Estimates, from a fitted model

GaN₀.₉₅As₀.₀₅ has an ML-estimated band gap energy of 2.8 eV.

We take the ML-estimated band gap of Be₃Ti₂O₇ to be 3.7 electronvolts.

Eu₂Te₅InSb has an ML-estimated fundamental gap of approximately 0.51 eV.

Al0.73Cu0.27Rh2S4's room-temperature ML-estimated band gap is 0.61 eV.